According to ML-r²SCAN with HSE06 band edges, the P(i) defect in RaH2SiP4O14 (P-1, triclinic) (at the chemical potential limit most favorable to the defect) (remark: further charges may be stable) has an energy of defect formation with the Fermi level at the gap centre of 6.35 eV.

According to ML-r²SCAN with HSE06 band edges, the Si(In) defect in SnIn2K2O6 (C2/m, monoclinic) (at the chemical potential limit most favorable to the defect) (remark: further charges may be stable) has an energy of defect formation with the Fermi level at the gap centre of 0.60 eV.

According to ML-r²SCAN with HSE06 band edges, Mo on V's site in Ba3V2O8 (R-3m) (in the growth that favours it most) (remark: further charges may be stable) has an energy of defect formation with the Fermi level at the gap centre of -1.32 eV.

According to ML-r²SCAN with HSE06 band edges, the Al(Ti) defect in TiAs2O7 (C2/c, monoclinic) (at the chemical potential limit most favorable to the defect) (remark: further charges may be stable) has an energy of defect formation with the Fermi level at the gap centre of 0.64 eV.

At the ML model of the study of a defect (r²SCAN, against HSE06's band edges) level, the N(O) defect in U2Tl7NaO10 (P1, triclinic) (remark: further charges may be stable) shows a defect formation energy E_f (E_F at midgap, most favorable chemical potentials) of 3.15 eV.

At the ML-r²SCAN with HSE06 band edges level, Nd on Sr's site in SrGa2Si2O8 (C2/c) (in the growth that favours it most) (remark: further charges may be stable) shows an energy of defect formation with the Fermi level at the gap centre of -0.35 eV.

According to an ML model of the study of a defect (r²SCAN, against HSE06's band edges), the Al(Zr) defect in Pt3Zr3Sb4 (I-43d, cubic) (remark: further charges may be stable) has a defect formation energy E_f (E_F at midgap, most favorable chemical potentials) of 1.61 eV.

According to ML-r²SCAN+rVV10 with HSE06 band edges, interstitial H in Sn3GeSe4 (Pm) (in the growth that favours it most) (remark: further charges may be stable) has an energy of defect formation with the Fermi level at the gap centre of 1.52 eV.

At the ML-r²SCAN with HSE06 band edges level, the Zn(i) defect in SnY2Ca7S11 (C2/m, monoclinic) (at the chemical potential limit most favorable to the defect) (remark: further charges may be stable) shows an energy of defect formation with the Fermi level at the gap centre of 1.95 eV.

According to ML-r²SCAN with HSE06 band edges, the H(i) defect in CuBSe2 (Pna21, orthorhombic) (at the chemical potential limit most favorable to the defect) (remark: further charges may be stable) has an energy of defect formation with the Fermi level at the gap centre of 1.04 eV.

At the ML model of the study of a defect (r²SCAN, against HSE06's band edges) level, the H(i) defect in CGe (P42/m, tetragonal) (remark: further charges may be stable) shows a defect formation energy E_f (E_F at midgap, most favorable chemical potentials) of 1.74 eV.

At the ML-r²SCAN+rVV10 with HSE06 band edges level, the As(S) defect in PbS2 (P21/c, monoclinic) (at the chemical potential limit most favorable to the defect) (remark: further charges may be stable) shows an energy of defect formation with the Fermi level at the gap centre of 0.49 eV.